formula	functional	free energy of segregation to grain boundaries [eV]
Li in Ru at 600 K	ML-DFT (r2SCAN)	-0.51
Ir(As) alloy at 400 K	ML-DFT (r2SCAN)	-1.17
Ni(Ru) alloy at 500 K	ML-DFT (r2SCAN)	-0.23
Al(Hf) alloy at 850 K	ML-DFT (r2SCAN)	-0.32
Hf in Al at 900 K	ML-DFT (r2SCAN)	-0.32
Li in Al at 800 K	ML-DFT (r2SCAN)	-0.21
W(Al) alloy at 600 K	ML-DFT (r2SCAN)	-0.56
Ni(Ta) alloy at 700 K	ML-DFT (r2SCAN)	-0.51
Pd(C) alloy at 450 K	ML-DFT (r2SCAN)	-0.29
chlorine in aluminum at 850 K	ML-DFT (r2SCAN)	-1.39
Cu(Au) alloy at 850 K	ML-DFT (r2SCAN)	-0.32
Pt(I) alloy at 700 K	ML-DFT (r2SCAN)	-1.00
Cu(Fe) alloy at 500 K	ML-DFT (r2SCAN)	-0.15
Al(Nb) alloy at 450 K	ML-DFT (r2SCAN)	-0.39
Cr in Ag at 450 K	ML-DFT (r2SCAN)	-0.04
Mo(Mg) alloy at 400 K	ML-DFT (r2SCAN)	-0.58
Rh(S) alloy at 900 K	ML-DFT (r2SCAN)	-1.52
In dissolved in Co (hcp) at 750 K	ML-DFT (r2SCAN)	-0.59
Ti(H) alloy at 550 K	ML-DFT (r2SCAN)	0.01
Te in Al at 550 K	ML-DFT (r2SCAN)	-1.09
Pt(Tl) alloy at 600 K	ML-DFT (r2SCAN)	-0.45
Ru(Zn) alloy at 700 K	ML-DFT (r2SCAN)	-0.47
Se in Cu at 650 K	ML-DFT (r2SCAN)	-0.81
Mn in Cu at 500 K	ML-DFT (r2SCAN)	-0.24
Mo(Cd) alloy at 600 K	ML-DFT (r2SCAN)	-1.01
K in Ta at 700 K	ML-DFT (r2SCAN)	-1.74
Sc in Pd at 700 K	ML-DFT (r2SCAN)	-0.06
Cd in Au at 450 K	ML-DFT (r2SCAN)	-0.24
Ag(Zn) alloy at 750 K	ML-DFT (r2SCAN)	-0.14
Cd dissolved in Co (hcp) at 500 K	ML-DFT (r2SCAN)	-0.59
Ta(As) alloy at 450 K	ML-DFT (r2SCAN)	-1.43